Surrogate-model predictions

Fm-3m TiC(100) on Fm-3m Rh(100) | ML-r²SCAN+rVV10 | work of interfacial separation 3.5 J/m²
CuGaSe₂(110) [I4̄2d] with a CsH(110) [Fm3̄m] overlayer | ML-r²SCAN+rVV10 | work of interfacial separation 0.4 J/m²